# Learned estimates of DFT results for materials that may not exist

| crystal | space group | system | functional | remark | result |
|---|---|---|---|---|---|
| K₂Al₂GePb₆O₁₈ | C2/c | - | ML-r²SCAN | - | elastic shear modulus 36 GPa |
| amorphous Sr57Fe43 oxide | - | - | ML-r²SCAN+rVV10 | a learned potential made the glass | gravimetric density 4.6 g/cm^3 |
| LaMgNi₂ (001) | Pmma | - | ML-RPBE | - | RPBE ΔE_ads(*O) -1.8 eV |
| Cd₂NbN₃ (100) | Cmc2₁ | from the bulk band edges | ML-HSE06 | - | IP 5.6 eV |
| CsAsSe₂ | P-1 | - | ML-DD-r²SCANH with spin-orbit coupling | - | predicted band-gap energy 2.8 eV |
| Y6Al2Si4NiPd7 | P3m1 | - | ML-r²SCAN | - | compression modulus 114 GPa |
| TaB₂/Ga₂AsSb (110) stack | - | - | ML-r²SCAN | - | interfacial energy per unit area (γ_int) 1.3 J/m^2 |
| NaAg₃HfS₄ | P-43m | at 300 K | ML-r²SCAN+rVV10 | - | monoisotopic lattice thermal conductivity 0.7 W/m-K |
| amorphous Ti0.8Si0.2O2 on SiGe3 | - | - | ML-r²SCAN with hybrid band edges | a learned potential made the glass; this method failed a lab check | conduction band lineup (Ti₀.₈Si₀.₂O₂ measured from SiGe₃) 1.0 eV |
| Pd₈Cd₃MoTe₁₂ | P1 | - | ML-r²SCAN+rVV10 | - | elastic shear modulus 15 GPa |
| amorphous Hf85Zr15 oxynitride with 41% N | - | - | ML-r²SCAN with HSE06's shift | a learned potential made the glass; this method failed a lab check | predicted Eg (Tauc) 3.3 eV |
| Sr-terminated SrSnO₃ (010) (orthorhombic perovskite type) with a V (110) overlayer | - | - | ML-r²SCAN+rVV10 with HSE06 band edges | - | Schottky barrier height for electrons -0.2 eV |
| film of Hf (0001) on Ba₃GeO (010) | - | - | ML-r²SCAN+rVV10 with HSE06 band edges | this method failed a lab check | Schottky barrier height for electrons 0.6 eV |
| Rb₂La₂US₆ | C2/m | at 300 K | ML-r²SCAN+rVV10 | - | monoisotopic lattice thermal conductivity 1.9 W/m-K |
| Ca₂TmCoH₉ | P6₃/m | - | ML-r²SCAN | - | intrinsic resistivity at 300 K 45 micro-ohm cm |
| Fe₂CoNiC₄O₁₂ | C2 | - | ML-r²SCAN+U and HSE06 | - | static k value 8 |
| MgTiWO₆ | P-31c | - | ML-r²SCAN | - | elastic shear modulus 76 GPa |
| Tl₃Pd₂O₄ | Cmcm | - | ML-HSE06 | - | predicted band-gap energy 0.0 eV |
| Ba₇Hf(BO₃)₆ | R-3 | Ba–Hf exchange defect, charge: 0 | ML-r²SCAN | - | antisite pair formation energy (nearby sites) 2.4 eV |
| a-ZnO-HfO₂-GeO₂-SnO₂ (molar ratio 45:27:24:4) | - | - | ML-r²SCAN+rVV10 | a learned potential made the glass | ΔE_form -2.3 eV per atom |
| crystalline Ni3Al on amorphous Al2O3 | - | - | ML-r²SCAN | a learned potential made the glass | ideal work of separation with unrelaxed surfaces 1.5 J/m^2 |
| Ac₇LaBi₈F₄₈ (31-1) | C2/m | from the bulk band edges | ML-r²SCAN | - | IP 7.6 eV |
| ZnIn₂SnO₆ | Ibca | - | ML-r²SCAN | - | static k value 13 |
| Ga₂Te₃ | Cc | at 300 K | ML-r²SCAN | - | monoisotopic lattice thermal conductivity 3.2 W/m-K |